Output of a DFT surrogate for real and hypothetical materials (not simulated directly).

We ran ML-DFT-r2SCAN on Y2Te3Al [P6_3/mmc] and found that its sunlight absorbed by an opaque piece is 64 %. When Y2Pd2Sn [P-4m2] is calculated with ML-DFT-r2SCAN, the sunlight absorbed by an opaque piece is 44 %.